Machine-learning estimates, not calculations

1. monoclinic hafnium(IV) oxide [P21/c], nitrogen interstitial defect complexed with a nitrogen interstitial defect: ML-predicted HSE06 binding energy (positive if they attract) (N_i(-1) + N_i(-1) → N_i–N_i(-2)) 0.64 eV